These calculated values have been blurred a little, so none is exact

## gallium antimonide in F-43m, #216, interstitial Be diffusion, zinc-blende, 2+ charge state
approximate DFT (r2SCAN) results
remark: r2SCAN's barrier changed by +0.40 eV from the smaller supercell to the larger, so it may not be converged in the cell's size
migration barrier (in all three dimensions): 0.68 eV

## aluminium oxide in C2/m, #12, interstitial Cl diffusion, θ-phase, 1- charge state
approximate DFT (r2SCAN) results
migration barrier (along [0 1 0]): 0.49 eV